Properties predicted by machine learning.

ML-r2SCAN+rVV10 run on Y6AuBr10 (No. 2) finished: reflectance (650 nm) = 21.5 %